Surrogate-model predictions

[ML-estimated hybrid DFT (HSE06)] monoclinic HfO2 (P21/c), P on Hf's site next to Si on Hf's site (remark: shallow levels aren't counted): transition level below conduction band (-4/-5) = 0.17 eV